SrB2S4 in Cccm, at 300 K
functional: ML-r2SCAN+rVV10
κ-weighted median phonon speed: 3.40 km s⁻¹